Machine-learning estimates, not calculations

GeO2 in P3121, no. 152, vanadium diffusing interstitially, α-quartz, singly positive / surrogate HSE / migration barrier 0.97 eV
diamond, diffusing B interstitials in the 0 charge state / ML-estimated HSE06 / rate-limiting migration barrier 1.17 eV